Machine-learning estimates, not calculations

1. wurtzite ZnO, interstitial Li in the first coordination shell of Re on the Zn sublattice: estimated HSE06 energy lowering upon pairing, Re_Zn(+2) + Li_i(+1) → Re_Zn–Li_i(+3) -0.98 eV
2. zinc-blende GaAs, complex of O replacing an As atom and Re on the Ga site: ML-HSE06 binding energy for E_F pinned at mid-gap 0.71 eV
3. α-quartz SiO2, Nb substituting for Si paired with P on the Si sublattice at nearest-neighbour distance: ML-HSE06 stabilization energy of the pair in Nb_Si(+1) + P_Si(+1) → Nb_Si–P_Si(+2) -0.69 eV
4. C (Fd-3m), As at a site normally held by C next to Cd occupying one C site: estimated HSE06 charge-conserving binding energy for As_C(+1) + Cd_C(-1) → As_C–Cd_C(0) 1.48 eV
5. molybdenite (MoS2) (P63/mmc), Ti at a Mo site beside a Ga_Mo substitution: surrogate HSE06 fixed-charge binding energy (q = 0) 0.27 eV
6. zinc-blende GaP, complex of substitutional Sn on the Ga sublattice and a missing P atom: ML-estimated HSE06 energy gain upon Sn_Ga(+1) + v_P(-1) → Sn_Ga–v_P(0) 1.14 eV
7. CuAu-I ordered InGaAs2, Fe_Ga-Ge_In complex, an ordered alloy: ML-HSE06 binding energy associated with Fe_Ga(-1) + Ge_In(+1) → Fe_Ga–Ge_In(0) 0.3 eV
8. polar orthorhombic HfO2 (Pca21), Li_Hf substitutional defect immediately neighbouring Y on the Hf sublattice: ML-predicted HSE06 complex binding energy for total charge +1 1.06 eV
9. α-Al2O3, Ta-on-Al substitution adjacent to Ta on the Al sublattice: ML-HSE06 stabilization energy of the pair in Ta_Al(+1) + Ta_Al(+2) → Ta_Al–Ta_Al(+3) -0.45 eV
10. BN (F-43m), vacant N site paired with an extra Cr atom between lattice sites at nearest-neighbour distance: estimated HSE06 reaction energy gain for v_N(0) + Cr_i(0) → v_N–Cr_i(0) 5.02 eV
11. rock-salt MgO, B on Mg's site next to interstitial F: ML-predicted HSE06 complex binding energy, B_Mg(+1) + F_i(+1) → B_Mg–F_i(+2) 0.9 eV
12. rutile SnO2, hydrogen interstitial beside calcium replacing a tin atom: ML-HSE06 neutral complex dissociation energy 3.09 eV